Machine-learning estimates, not calculations

InP, complex of F at an interstitial site and a Sr-for-In substitution; ML-predicted DFT-HSE06; binding energy (positive if they attract) (Sr_In(-1) + F_i(+1) → Sr_In–F_i(0)) 0.76 eV
monoclinic Ga₂O₃, complex of C at an interstitial site and a Li-for-Ga substitution; ML-predicted DFT-HSE06; binding energy (positive if they attract) (Li_Ga(-2) + C_i(+2) → Li_Ga–C_i(0)) 2.9 eV
Si, complex of substitutional Pd and substitutional Au; estimated DFT-HSE06; binding energy (positive if they attract) (Au_Si(-1) + Pd_Si(0) → Au_Si–Pd_Si(-1)) 1.59 eV
α-Al2O3 [R-3c], vacancy of Al next to interstitial K; estimated DFT-HSE06; binding energy (positive if they attract) (between neutral defects) 9.02 eV
sinoite (Si₂N₂O), complex of a Fe-for-Si substitution and a C-for-O substitution; surrogate DFT-HSE06; binding energy (positive if they attract) (Fermi level at the conduction band's bottom) -2.28 eV
C [Fd-3m], vacancy of C next to interstitial Cr; estimated DFT-HSE06; binding energy (positive if they attract) (v_C(-1) + Cr_i(-1) → v_C–Cr_i(-2)) 7.87 eV
hexagonal La2O3 [P-3m1], W on La's site next to interstitial Cr; ML-predicted DFT-HSE06; binding energy (positive if they attract) (between neutral defects) 1.51 eV
AlAs, complex of Mn at an interstitial site and a Ti-for-Al substitution; ML-DFT-HSE06; binding energy (positive if they attract) (Ti_Al(0) + Mn_i(0) → Ti_Al–Mn_i(0)) 0.67 eV
zinc-blende GaAs [F-43m], Sn on Ga's site next to interstitial Mn; ML-estimated DFT-HSE06; binding energy (positive if they attract) (Sn_Ga(+1) + Mn_i(0) → Sn_Ga–Mn_i(+1)) 0.03 eV
rhombohedral LaAlO₃, complex of an Y-for-La substitution and a Ti-for-La substitution; estimated DFT-HSE06; binding energy (positive if they attract) (Ti_La(-1) + Y_La(0) → Ti_La–Y_La(-1)) 0.04 eV
alpha-quartz GeO₂ [#152], complex of Na at an interstitial site and a N-for-O substitution; ML-estimated DFT-HSE06; binding energy (positive if they attract) (Fermi level at mid-gap) 0.41 eV
zinc-blende BN, complex of Ni at an interstitial site and a Mg-for-B substitution; estimated DFT-HSE06; binding energy (positive if they attract) (Mg_B(-1) + Ni_i(+2) → Mg_B–Ni_i(+1)) 2.54 eV